Estimated by a model fitted to DFT

zinc-blende Si0.5Ge0.5 (F-43m, cubic), Fe–P complex (Fe_Si–P_Ge), ordered alloy structure by estimated HSE06 → binding energy ((Fe_Si-P_Ge) (q = 0) from Fe_Si (q = 0) + P_Ge (q = +1) + e⁻, positive means attraction) 0.42 eV
low quartz (SiO2), B–Be complex (B_Si–Be_Si) by ML-predicted HSE06 → binding energy ((B_Si-Be_Si) (q = -3) from B_Si (q = -1) + Be_Si (q = -2), positive means attraction) -2.03 eV
monoclinic ZrO2 (P21/c), Ba on Zr's site next to Re on Zr's site by ML-estimated HSE06 → binding energy ((Ba_Zr-Re_Zr) (q = -1) from Ba_Zr (q = -2) + Re_Zr (q = +1), positive means attraction) 0.69 eV
Ge, Ni–vacancy complex (Ni_Ge–Va_Ge) by surrogate HSE06 → binding energy ((Ni_Ge-Va_Ge) (q = -2) from Ni_Ge (q = 0) + Va_Ge (q = -2), positive means attraction) 1.54 eV
monoclinic HfO2 (P21/c), Cu on Hf's site next to Sr on Hf's site by estimated HSE06 → binding energy ((Cu_Hf-Sr_Hf) (q = -4) from Cu_Hf (q = -2) + Sr_Hf (q = -2), positive means attraction) -0.18 eV
A-type La2O3, C–F complex (C_La–F_O) by surrogate HSE06 → binding energy ((C_La-F_O) (q = -2) from C_La (q = -3) + F_O (q = +1), positive means attraction) 0.95 eV
AlAs, In–Cu complex (In_Al–Cu_i) by ML-HSE06 → binding energy (neutral pair from neutral constituents, positive means attraction) 0.1 eV
3C-SiC (F-43m, cubic), O–Sc complex (O_C–Sc_C) by estimated HSE06 → binding energy (neutral pair from neutral constituents, positive means attraction) 2.27 eV
GaAs, C–Zn complex (C_Ga–Zn_Ga) by ML-predicted HSE06 → binding energy ((C_Ga-Zn_Ga) (q = 0) from C_Ga (q = +1) + Zn_Ga (q = -1), positive means attraction) 0.41 eV
AlN, Si–Al complex (Si_Al–Al_i) by ML-estimated HSE06 → binding energy ((Si_Al-Al_i) (q = +4) from Si_Al (q = +1) + Al_i (q = +3), positive means attraction) -1.56 eV
molybdenite (MoS2) (P63/mmc, hexagonal), Ga–Ge complex (Ga_S–Ge_Mo) by ML-estimated HSE06 → binding energy ((Ga_S-Ge_Mo) (q = 0) from Ga_S (q = 0) + Ge_Mo (q = 0), positive means attraction) 1.11 eV
α-Al2O3, I–Ni complex (I_O–Ni_i) by ML-HSE06 → binding energy ((I_O-Ni_i) (q = -1) from I_O (q = -1) + Ni_i (q = 0), positive means attraction) 1.02 eV
bixbyite In2O3 (Ia-3, cubic), B–Cr complex (B_In–Cr_i) by surrogate HSE06 → binding energy (neutral pair from neutral constituents, positive means attraction) 1.1 eV
ZnTe, Cl–F complex (Cl_Te–F_Te) by surrogate HSE06 → binding energy ((Cl_Te-F_Te) (q = +2) from Cl_Te (q = +1) + F_Te (q = +1), positive means attraction) 0.19 eV
GaP, N–Ni complex (N_P–Ni_i) by ML-predicted HSE06 → binding energy ((N_P-Ni_i) (q = +1) from N_P (q = 0) + Ni_i (q = +1), positive means attraction) 0.16 eV
CuAu-I ordered In0.5Ga0.5As (P-4m2, tetragonal), Be–K complex (Be_In–K_In), ordered alloy structure by estimated HSE06 → binding energy ((Be_In-K_In) (q = -2) from Be_In (q = -1) + K_In (q = -1), positive means attraction) 0.27 eV